According to ML-r²SCAN, Ru₂AgSn (R3̄m) has an imaginary part of the interband dielectric function at 0.75 eV of 32.
At the ML-r²SCAN level, Sc6SnTe3Se2 (C2/m) shows an imaginary part of the interband dielectric function at 0.75 eV of 14.
According to ML-r²SCAN, HfZr₆Zn (Pm3̄) has an imaginary part of the interband dielectric function at 0.75 eV of 77.
According to ML-r²SCAN, Ag₄InBi (F4̄3m) has an imaginary part of the interband dielectric function at 0.75 eV of 60.
At the ML-r²SCAN level, Ba2Cu2Au (C2/m) shows an imaginary part of the interband dielectric function at 0.75 eV of 38.
According to ML-r²SCAN, Sr₅Al₅Bi (P6̄m2) has an imaginary part of the interband dielectric function at 0.75 eV of 24.
At the ML-r²SCAN level, Sc₄Si₂TeS (P6̄m2) shows an imaginary part of the interband dielectric function at 0.75 eV of 19.
According to ML-r²SCAN, V₄CaAl (P4/mmm) has an imaginary part of the interband dielectric function at 0.75 eV of 30.
According to ML-r²SCAN, Ni₄RhCu₄ (I4/mmm) has an imaginary part of the interband dielectric function at 0.75 eV of 61.
At the ML-r²SCAN level, Ba₂Au₄Ge₃Sb (Pmn2₁) shows an imaginary part of the interband dielectric function at 0.75 eV of 44.
According to ML-r²SCAN, Ca₂Y₂Ag₃Pd₂Au₃ (Amm2) has an imaginary part of the interband dielectric function at 0.75 eV of 49.
At the ML-r²SCAN level, CaMg₂Cu₂Sn₂ (R3̄m) shows an imaginary part of the interband dielectric function at 0.75 eV of 3.4.
At the ML-r²SCAN level, ScCu₄ (I4/m) shows an imaginary part of the interband dielectric function at 0.75 eV of 12.
According to ML-r²SCAN, Ba₃Rh (P4/mmm) has an imaginary part of the interband dielectric function at 0.75 eV of 22.
According to ML-r²SCAN, Hf4InC2Se (P-6m2) has an imaginary part of the interband dielectric function at 0.75 eV of 34.
At the ML-r²SCAN level, La₂AuGa₃ (P6̄2m) shows an imaginary part of the interband dielectric function at 0.75 eV of 42.
At the ML-r²SCAN level, Y₈H₂Bi (C2/m) shows an imaginary part of the interband dielectric function at 0.75 eV of 37.
According to ML-r²SCAN, CeIrGe₂ (Immm) has an imaginary part of the interband dielectric function at 0.75 eV of 37.
At the ML-r²SCAN level, Sr₂GaAsN (P2₁/m) shows an imaginary part of the interband dielectric function at 0.75 eV of 3.1.
According to ML-r²SCAN, Sm₄As₃Rh₄Pb (I4mm) has an imaginary part of the interband dielectric function at 0.75 eV of 28.
According to ML-r²SCAN, CuMg₃ (Pnma) has an imaginary part of the interband dielectric function at 0.75 eV of 77.
At the ML-r²SCAN level, WPt₆Cu (P4/mmm) shows an imaginary part of the interband dielectric function at 0.75 eV of 58.
At the ML-r²SCAN level, Ca₂GaGeRh (I4mm) shows an imaginary part of the interband dielectric function at 0.75 eV of 22.
According to ML-r²SCAN, ScHfBeCu (F4̄3m) has an imaginary part of the interband dielectric function at 0.75 eV of 43.
According to ML-r2SCAN+rVV10, YSnBi (Cmcm) has an imaginary part of the interband dielectric function at 0.75 eV of 38.
At the ML-r²SCAN level, Mg₄RhInC₂ (P2₁/m) shows an imaginary part of the interband dielectric function at 0.75 eV of 26.
According to ML-r²SCAN, Si₃Ru₄Sb (R3̄m) has an imaginary part of the interband dielectric function at 0.75 eV of 17.
According to ML-r²SCAN, Sr₆ZnHf (I4/mmm) has an imaginary part of the interband dielectric function at 0.75 eV of 40.
At the ML-r²SCAN level, MoSi₄ (C2/c) shows an imaginary part of the interband dielectric function at 0.75 eV of 10.
According to ML-r²SCAN, Y₃ZrNb₂Sn₂Ge₂ (P4/mmm) has an imaginary part of the interband dielectric function at 0.75 eV of 29.
According to ML-r²SCAN, Hf₂S₃ (C2/m) has an imaginary part of the interband dielectric function at 0.75 eV of 19.
At the ML-r²SCAN level, HfTaIr₅Si₂ (P4/mmm) shows an imaginary part of the interband dielectric function at 0.75 eV of 22.